A fitted model's guesses (not first-principles results).

ML-DFT (r2SCAN) run on KZr3Ta15C6N15 (No. 12) finished: elastic constant (C33) = 195 GPa
ML-DFT (r2SCAN) run on TaSc2C3 (No. 160) finished: elastic constant (C33) = 361 GPa
ML-DFT (r2SCAN) run on HfZrAs2S2 (No. 44) finished: elastic constant (C33) = 205 GPa
ML-r2SCAN+rVV10 run on Be8Hf9Te8 (Pmm2) finished: elastic constant (C33) = 80 GPa
ML-DFT (r2SCAN) run on Mg2In4P18Ru3 (Pbam) finished: elastic constant (C33) = 221 GPa
ML-DFT (r2SCAN) run on Hf6Zr2C (Pmn21) finished: elastic constant (C33) = 201 GPa
ML-r2SCAN+rVV10 run on Sr4Ru2O (I4/mmm) finished: elastic constant (C33) = 98 GPa
ML-DFT (r2SCAN) run on CuIn3Sn (No. 12) finished: elastic constant (C33) = 71 GPa
ML-DFT (r2SCAN) run on In2TeSe4 (No. 87) finished: elastic constant (C33) = 69 GPa
ML-r2SCAN+U run on Fe2V5O15 (Pc) finished: elastic constant (C33) = 111 GPa
ML-DFT (r2SCAN) run on Th4MgIn3 (No. 166) finished: elastic constant (C33) = 126 GPa
ML-DFT (r2SCAN) run on MnRu4AlB2 (No. 187) finished: elastic constant (C33) = 411 GPa